Estimated by a model fitted to DFT

According to ML-predicted HSE06, a Te_N-Cr_i pair in AlN has a binding energy (positive if they attract) (between neutral defects) of 1.21 eV.
At the ML-estimated HSE06 level, a Fe_Mg-O_Mg pair in MgO shows a binding energy (positive if they attract) (Fe_Mg(+1) + O_Mg(+1) → Fe_Mg–O_Mg(+2)) of 0.34 eV.
At the estimated HSE06 level, a Ni_i-Si_i pair in Si shows a binding energy (positive if they attract) (Ni_i(0) + Si_i(0) → Ni_i–Si_i(0)) of 0.79 eV.
According to estimated HSE06, a B_Si-Hf_Si pair in α-quartz SiO2 has a binding energy (positive if they attract) (Fermi level at mid-gap) of 0.31 eV.
According to ML-estimated HSE06, a N_O-C_i pair in sapphire (Al2O3) has a binding energy (positive if they attract) (N_O(0) + C_i(+3) → N_O–C_i(+3)) of 4.16 eV.
At the estimated HSE06 level, a Sb_Sn-Zr_Sn pair in rutile SnO2 shows a binding energy (positive if they attract) (Sb_Sn(+1) + Zr_Sn(0) → Sb_Sn–Zr_Sn(+1)) of 0.08 eV.
At the estimated HSE06 level, La on Si's site next to interstitial Li in beta-Si3N4 in P63/m shows a binding energy (positive if they attract) (between neutral defects) of 5.02 eV.
According to estimated HSE06, a Mo_Hf-Si_Hf pair in monoclinic HfO2 has a binding energy (positive if they attract) (Mo_Hf(+2) + Si_Hf(+1) → Mo_Hf–Si_Hf(+3)) of 0.21 eV.